Estimated by a model fitted to DFT

F-43m ZnTe(110) on P63/mmc K3Bi(0001) by surrogate r²SCAN+rVV10 -> work of separation W_sep 0.3 J/m²
I4/mcm Zr2Ni(101) on R-3m RbHoSe2(10-11) by surrogate r²SCAN+rVV10 (remark: this method failed a lab check: work of separation) -> work of separation W_sep 1.24 J/m²
Sc₂O₂S(0001) [P6₃/mmc]/CdS(100) [F4̄3m] interface by surrogate r²SCAN+rVV10 -> work of separation W_sep 0.37 J/m²
P21212 Pd7Se4(010) on Fm-3m Pb(100) by surrogate r²SCAN+rVV10 -> work of separation W_sep 1.75 J/m²
Cr₂AlC(0001) [P6₃/mmc]/Mg(0001) [P6₃/mmc] interface by surrogate r²SCAN+rVV10 -> work of separation W_sep 2.94 J/m²
LaZn(100) [Pm3̄m]/CsCl(110) [Pm3̄m] interface by surrogate r²SCAN+rVV10 (remark: this method failed a lab check: work of separation) -> work of separation W_sep 0.37 J/m²
P21/c MoO2(10-1) on Fd-3m LaPt2(111) by surrogate r²SCAN+rVV10 -> work of separation W_sep 3.05 J/m²
Pd₇Se₄(100) [P2₁2₁2]/HfO₂(101̄) [P2₁/c] interface by surrogate r²SCAN+rVV10 (remark: this method failed a lab check: work of separation) -> work of separation W_sep 1.1 J/m²